According to ML-DFT-r2SCAN, the (0001) surface of HfTi2C2 (R-3m, rhombohedral) has an adsorption energy of H by r2SCAN of -1.44 eV.
At the ML-r²SCAN+rVV10 level, Cs4Al2S5 (P-1, triclinic) (at 300 kelvin) shows an isotopically pure lattice thermal conductivity of 0.44 W/(m K).
According to ML-DFT-r2SCAN, K3IrGa2O9 (Cmcm) has an estimated band gap of 0.47 eV.
At the ML-r²SCAN+rVV10 level, HfSe2 monolayer contacted by HfSiS shows a unrelaxed work of separation of 0.27 J/m².
At the ML-r²SCAN+rVV10 level, amorphous Sc93Y7 oxide (remark: a learned potential made the glass) shows a density of 3.95 g/cm³.
According to ML-r²SCAN+rVV10, tetragonal KAlF4(102) on tetragonal CdAs2(110) (remark: this method failed a lab check) has a work of separation of 0.35 J/m².
According to ML-HSE06 on a learned potential's paths, Ag migration by the vacancy mechanism in CdIn2Si2Ag2S8 (C2/m) (charge: 1, path: the easiest) has a migration barrier of 0.67 eV.
According to ML-DFT-r2SCAN, BaAgGa (C2/m) has a resistivity at 300 K of 73 μΩ cm.
According to ML-DFT-r2SCAN, Sr2PtZn (R3m, rhombohedral) has a bulk modulus of 27.5 GPa.
At the ML-DFT-r2SCAN level, the interface between crystalline ZrC and a-Al2O3 (remark: a learned potential made the glass) shows a unrelaxed work of separation of 1.63 J/m².
At the ML-DFT-r2SCAN level, the (0 1 1) surface of NaB3O5 (Pna2_1, orthorhombic) shows an ionization potential of 6.33 eV.
According to an ML model of a learned potential, amorphous Ge16Ga7Si5Te64Se8 has a density of 5.07 g/cm³.